This document contains no calculations or measurements, only machine-learned estimates of what each named method would give. Some random noise has been added.

In surrogate r2SCAN, the relaxed film-substrate work of separation associated with Mg(0001)/B-ended aluminium diboride-type VB2(0001) with a sheet density of 2.0e14 H atoms per cm² between film and substrate (remark: not checked against measurements) is 2.7 J/m2.
The surrogate r2SCAN value of the relaxed work of adhesion for Sn(100) on baddeleyite-type HfO2(001) with H at 0.83 monolayer coverage where the two meet (remark: not checked against measurements) is 0.0 J/m2.
If surrogate r2SCAN is used for an overlayer of Ir(111) on rutile-type RuO2(110) with an amount of S equivalent to 0.67 ML at the buried interface (remark: not checked against measurements), the resulting work of separation after relaxation is 0.0 J/m2.
The surrogate r2SCAN+rVV10 value of the film-substrate work of separation (including relaxation, with the impurity remaining on the surface where it is more stable) for Ni(001) bonded to SrO-ended cubic perovskite-type SrTiO3(001) with F at an areal density of 2.6 nm^-2 in between (remark: this method failed a lab check: a work of adhesion's change between two substrates) is 1.08 J/m2.
With surrogate r2SCAN+rVV10, the relaxed interfacial work of separation for Ta(110) on Ti2N(111) (anti-rutile structure) with 9.3e14 atoms/cm² of O trapped beneath the film (remark: this method has passed no lab check, and failed one on pairs that react) is 2.29 J/m².
We report the surrogate r2SCAN+rVV10 relaxed work of separation for MnP-type PtSi(111) coated with Sn(100), with Cl at an areal density of 7.5 nm^-2 at the boundary (remark: this method has passed no lab check, and failed one on pairs that react) as about 0.95 J/m2.
Note that the surrogate r2SCAN+rVV10 relaxed work of separation for Cr(110) deposited over an amount of Cl equivalent to 0.75 ML on TiB(101) (FeB structure) (remark: this method has passed no lab check, and failed one on pairs that react) is 1.8 J/m².
For In(101) on Ta2O5(111) (B-type pentoxide structure) with 9.0 atoms of S per square nanometre between them (remark: this method failed a lab check: a work of adhesion's change between two substrates), the relaxed separation energy per unit area expected from surrogate r2SCAN+rVV10 is about 0.35 J/m².
System: Mo-ended rhombohedral MoB2-type MoB2(0001) covered first with 5.6 atoms/nm² of F and then with Bi(0001) (remark: not checked against measurements); functional: surrogate r2SCAN; interfacial work of separation (both surfaces relaxed, impurity retained by the one that binds it more strongly): about 0.4 J/m².
